Compound & Space group & Case & Functional & Remark & Result \\
\hline
magnesium oxalate & P2$_1$/c & Va$_{C}$ & ML-r²SCAN with HSE06 band edges & further charges may be stable & charge-state transition level (0/−1) referenced to the VBM 3.5 eV \\
FeErN$_2$ & Pnma & (101) surface & an ML model of the study of adsorption in HSE06 (starting from r²SCAN's structures) & - & ΔE_H* (HSE06) -1.2 eV \\
GaSb$_{0.3125}$As$_{0.6875}$/In$_{0.875}$Al$_{0.125}$As$_{0.1875}$P$_{0.8125}$ heterojunction, (001) orientation, at the in-plane lattice constant of In$_{0.8125}$Ga$_{0.1875}$As & - & - & ML-HSE06+SOC & this method failed a lab check & barrier height for holes going from GaAs$_{0.6875}$Sb$_{0.3125}$ to In$_{0.875}$Al$_{0.125}$As$_{0.1875}$P$_{0.8125}$ 0.7 eV \\
LiTa2Co2CuAl2 & R3m & - & ML-r2SCAN meta-GGA & - & ΔH$_f$ -0.3 eV/atom \\